* Ba3HgTi4O12 [I212121]: ML-r²SCANh static dielectric constant ε0 97
* RbMg2GaS4 [I-42m]: ML-r2SCAN static dielectric constant ε0 7.2
* Li6K5B11O22 [C2]: ML-r2SCAN static dielectric constant ε0 6.17
* Ta2Ca4O9 [P2_1/c]: ML-r2SCAN static dielectric constant ε0 26.2